Surrogate-model predictions

Li(110)/ReB₂(11−20) interface by ML-estimated r2SCAN+rVV10 (remark: this method has passed no lab check, and failed one on pairs that react) -> ideal work of separation 2.98 J m-2
P6/mmm LaCu2(10-11) on P4/mmm NbIr(100) by ML-estimated r2SCAN+rVV10 -> ideal work of separation 3.83 J m-2
Fm-3m Al(110) on P63/mmc Dy(0001) by ML-estimated r2SCAN+rVV10 -> ideal work of separation 2.52 J m-2
tetragonal TiAlN₂(110) [rock salt (100)]/tetragonal TiAl(001) by ML-estimated r2SCAN+rVV10 -> ideal work of separation 2.97 J m-2
tetragonal TaP(101)/bcc Cr(110) by ML-estimated r2SCAN+rVV10 -> ideal work of separation 3.99 J m-2
hexagonal TiB₂(0001)/cubic LaMg(110) by ML-estimated r2SCAN+rVV10 -> ideal work of separation 3.69 J m-2
Fd-3m YRh2(100) on R-3m BaTiF6(10-10) by ML-estimated r2SCAN+rVV10 (remark: this method failed a lab check: work of separation) -> ideal work of separation 0.91 J m-2
cubic ScPd₃(111)/NiAs-type RhTe(10-10) by ML-estimated r2SCAN+rVV10 -> ideal work of separation 1.86 J m-2
face-centered cubic Rh(110)/bct In(110) by ML-estimated r2SCAN+rVV10 -> ideal work of separation 3.55 J m-2
cubic TiRu(111)/C49 HfGe₂(010) by ML-estimated r2SCAN+rVV10 -> ideal work of separation 4.24 J m-2
Pm-3m HoMg(110) on Fm-3m BaF2(111) by ML-estimated r2SCAN+rVV10 (remark: this method failed a lab check: work of separation) -> ideal work of separation 0.73 J m-2
Pm-3n W(100) on P63/mmc WB2(0001) by ML-estimated r2SCAN+rVV10 -> ideal work of separation 6.47 J m-2
WC-type ZrTe(10-10)/orthorhombic HfGeTe₄(010) by ML-estimated r2SCAN+rVV10 (remark: this method failed a lab check: work of separation) -> ideal work of separation 0.27 J m-2
pyrite CuS₂(100)/rhombohedral CuFeO₂(01-12) by ML-estimated r2SCAN+rVV10 (remark: this method failed a lab check: work of separation) -> ideal work of separation 0.72 J m-2
trirutile-type MgTa₂O₆(100)/cubic NaBr(100) by ML-estimated r2SCAN+rVV10 -> ideal work of separation 0.33 J m-2
orthorhombic PbBr₂(101)/cubic InSb(110) by ML-estimated r2SCAN+rVV10 -> ideal work of separation 0.46 J m-2
Pm-3m FeRh(110) on Ibam SiSe2(110) by ML-estimated r2SCAN+rVV10 (remark: this method failed a lab check: work of separation) -> ideal work of separation 0.61 J m-2
Li(110) on WO2(100) (tugarinovite structure) by ML-estimated r2SCAN+rVV10 (remark: this method has passed no lab check, and failed one on pairs that react) -> ideal work of separation 1.88 J m-2
orthorhombic MgSiN₂(010)/monoclinic La₂SiO₅(100) by ML-estimated r2SCAN+rVV10 -> ideal work of separation 1.5 J m-2
cubic Mo₃Si(110)/cubic YSe(100) by ML-estimated r2SCAN+rVV10 -> ideal work of separation 2.64 J m-2
hexagonal NbN(10-10)/orthorhombic Ag₂SO₄(111) by ML-estimated r2SCAN+rVV10 (remark: this method failed a lab check: work of separation) -> ideal work of separation 0.78 J m-2
cubic ScS(100)/hexagonal ZrNi₃(10-11) by ML-estimated r2SCAN+rVV10 -> ideal work of separation 2.53 J m-2
hexagonal Ti(0001)/face-centered cubic Rh(111) by ML-estimated r2SCAN+rVV10 -> ideal work of separation 6.28 J m-2
tetragonal Ta₂Ni(110)/cubic LaSe(100) by ML-estimated r2SCAN+rVV10 -> ideal work of separation 2.63 J m-2
P63/mmc Tc(10-11) on Fd-3m LaPt2(111) by ML-estimated r2SCAN+rVV10 -> ideal work of separation 3.65 J m-2
cubic Mo₃Ge(100)/cubic Ta₃Al₂C(100) by ML-estimated r2SCAN+rVV10 -> ideal work of separation 4.97 J m-2
face-centered cubic Th(111)/tetragonal Mo₅Si₃(101) by ML-estimated r2SCAN+rVV10 -> ideal work of separation 3.37 J m-2
cubic NdSe(100)/cubic SrO(100) by ML-estimated r2SCAN+rVV10 (remark: this method failed a lab check: work of separation) -> ideal work of separation 0.62 J m-2
hexagonal Cr₂AlC(0001)/cubic NaBr(100) by ML-estimated r2SCAN+rVV10 (remark: this method failed a lab check: work of separation) -> ideal work of separation 0.55 J m-2
orthorhombic LaRh(001)/Fe2P-type Pd₂Si(0001) by ML-estimated r2SCAN+rVV10 -> ideal work of separation 2.82 J m-2
L12 PaIr₃(110)/hexagonal Cd(10-11) by ML-estimated r2SCAN+rVV10 -> ideal work of separation 3.21 J m-2
tetragonal CuAl₂(101)/cubic ScS(100) by ML-estimated r2SCAN+rVV10 -> ideal work of separation 1.16 J m-2